Surrogate-model predictions for materials that may not exist:

At the ML-r²SCAN level, amorphous SiO2/HfO2 with a mixed-oxide dipole layer (75% La, 25% Be) (remark: a learned potential made the glass; this method failed a lab check; the HfO2 is largely crystalline) shows a Vth change of -0.51 V.
At the ML-r²SCAN level, a (11-28)-oriented surface of hexagonal CuBa2Ra2PS3 (#194) shows a surface energy γ of 0.6 J/m².
At the ML-r²SCAN+U level, orthorhombic CoCuLiF6 (#41) shows a predicted VBM–CBM gap of 1.8 eV.
According to ML-r²SCAN, orthorhombic Al5Pt3Zn2 (#36) has a bulk modulus B of 144 GPa.